# Machine-learning estimates (not simulated directly)

ML-r²SCAN run on YPdIn2 [Cmcm] finished: imaginary part of the interband dielectric function at 3 eV = 13
ML-r²SCAN run on Sr₂Pd₃ [P6₃/mmc, no. 194] finished: imaginary part of the interband dielectric function at 3 eV = 11
ML-r²SCAN run on Cu₃Ga [Pm3̄m, no. 221] finished: imaginary part of the interband dielectric function at 3 eV = 9
ML-r²SCAN run on Pr3Ru2P3 [Cmcm] finished: imaginary part of the interband dielectric function at 3 eV = 12
ML-r²SCAN run on MgZn₂₀Ga₁₆Ag₇ [P3m1, no. 156] finished: imaginary part of the interband dielectric function at 3 eV = 10
ML-r²SCAN run on Ti₃Zn₄CrN₄ [Cmc2₁, no. 36] finished: imaginary part of the interband dielectric function at 3 eV = 13
ML-r²SCAN run on La₄AgZn [P4/mmm, no. 123] finished: imaginary part of the interband dielectric function at 3 eV = 8
ML-r²SCAN run on HfRhAl5 [P4/mmm] finished: imaginary part of the interband dielectric function at 3 eV = 14
ML-r²SCAN run on Al₃Zn₇In₃Ga [P6₃/mmc, no. 194] finished: imaginary part of the interband dielectric function at 3 eV = 7.3
ML-r²SCAN run on SrCdAgZn [R3m] finished: imaginary part of the interband dielectric function at 3 eV = 3.8
ML-r²SCAN run on Mn₄Zn₅Ga₂ [P2/m, no. 10] finished: imaginary part of the interband dielectric function at 3 eV = 15
ML-r²SCAN run on Zr₈Ir₆Pd₃Ru₃Au₄ [P4/mmm, no. 123] finished: imaginary part of the interband dielectric function at 3 eV = 22
ML-r²SCAN run on Ti2RuPt [P4/mmm] finished: imaginary part of the interband dielectric function at 3 eV = 23
ML-r²SCAN run on Ba₂PtSn₃ [P4mm, no. 99] finished: imaginary part of the interband dielectric function at 3 eV = 11
ML-r²SCAN run on Sm₂In₂CuNi [P6̄m2, no. 187] finished: imaginary part of the interband dielectric function at 3 eV = 11
ML-r²SCAN run on SrMg₁₀Pd₂ [Pbam, no. 55] finished: imaginary part of the interband dielectric function at 3 eV = 5.4